# Values estimated by a neural network for materials that may not exist

ML-r²SCAN gives tetragonal Zn2In2Ga (P4/mbm) an intrinsic resistivity at 300 K of 13.9 μΩ-cm.
an ML model of a dielectric-dependent hybrid+SOC gives the β-Al1.25In0.5Ga0.25O3–β-Ga1.5Al0.5O3 heterointerface, (010) orientation, at the in-plane lattice constant of β-Al0.75In0.5Ga0.75O3 (remark: this method failed a lab check) a ΔEc (β-Al0.5Ga1.5O3 relative to β-Al1.25In0.5Ga0.25O3) of 0.00 eV.
ML-r²SCAN gives monoclinic Fr4U2AsPO13 (P21/c) an estimated VBM–CBM gap of 2.16 eV.
ML-r2SCAN+rVV10 gives the (11-20) trigonal ThNb3In3SCl14 surface (P3m1) an E_vac − E_VBM of 5.34 eV.
ML-HSE gives Mg2GaSi4SnN7 (C2221) an estimated VBM–CBM gap of 1.91 eV.
ML-HSE06+SOC gives the GaP0.3125As0.6875–ZnTe0.1875S0.8125 heterointerface, (110) orientation, at the in-plane lattice constant of GaAs (remark: this method failed a lab check) a ΔEv (GaAs0.6875P0.3125 relative to ZnS0.8125Te0.1875) of 0.73 eV.
ML-HSE predicts that RbKAs2P (Fmmm) has an estimated VBM–CBM gap of 0.93 eV.
ML-r²SCAN gives La2Sc2VGeO (C2/m) a bulk modulus B0 of 73 GPa.